Machine-learning estimates, not calculations

Task: estimate the ML-predicted HSE result for the As-C pair (As_O–C_Ga) in β-Ga2O3 in C2/m, #12.
Answer: pair binding energy for As_O[5+] + C_Ga[+] ⇌ (As_O–C_Ga)[6+] (isolated defects minus complex) 0.93 eV

Q: What does ML-predicted HSE give for the Ga-S pair (Ga_Zr–S_O) in monoclinic ZrO2?
A: The pair binding energy for Ga_Zr[-] + S_O[0] ⇌ (Ga_Zr–S_O)[-] (isolated defects minus complex) is 1.25 eV.

Task: estimate the ML-estimated HSE result for N on O's site next to N on O's site in monoclinic HfO2 in P21/c.
Answer: pair binding energy for Fermi level at the conduction band minimum (isolated defects minus complex) -0.29 eV

Task: estimate the ML-predicted HSE result for Si on N's site next to interstitial Be in wurtzite GaN in P63mc.
Answer: pair binding energy for Si_N[0] + Be_i[2+] ⇌ (Si_N–Be_i)[2+] (isolated defects minus complex) 0.51 eV

Task: estimate the estimated HSE result for the F-H pair (F_As–H_i) in cubic GaAs.
Answer: pair binding energy for neutral defects (isolated defects minus complex) 2.13 eV

Task: estimate the ML-estimated HSE result for the Si-Cl pair (Si_In–Cl_i) in zincblende InP.
Answer: pair binding energy for Fermi level at the conduction band minimum (isolated defects minus complex) 0.63 eV

Q: What does ML-predicted HSE give for Zr on W's site next to interstitial Cu in 2H-WS2 in P63/mmc?
A: The pair binding energy for Zr_W[-] + Cu_i[+] ⇌ (Zr_W–Cu_i)[0] (isolated defects minus complex) is 0.84 eV.

Q: What does surrogate HSE give for the Fe-P pair (Fe_Al–P_Al) in 2H-AlN?
A: The pair binding energy for neutral defects (isolated defects minus complex) is 1.27 eV.